Estimated by a model fitted to DFT

surrogate r2SCAN+rVV10 run on Hf3AlN(010) (Cmcm) on top of Sn(101) (I41/amd) finished: work of interfacial separation = 3.23 J/m2